yttrium orthovanadate (100) covered by potassium(110) by ML-r2SCAN+rVV10 (remark: this method failed a lab check) → contact angle 2 degrees
Pt3Sn(111) on Nb2O5(111) (B-type pentoxide structure) by ML-r2SCAN+rVV10 (remark: this method failed a lab check) → contact angle 121 degrees